Properties predicted by machine learning for materials that may not exist

[ML-DFT (r2SCAN)] Mg4Au3In [P4/mmm, tetragonal]: shear modulus G = 23.7 GPa
[ML-DFT (r2SCAN)] GaHSe [Cm, monoclinic]: shear modulus G = 13.0 GPa
[ML-DFT (r2SCAN)] BrTaSi2Ti4 [P63/mmc, hexagonal]: shear modulus G = 71 GPa
[ML-r²SCAN+rVV10] MgLa2GeN4 [I-42m, tetragonal]: shear modulus G = 56 GPa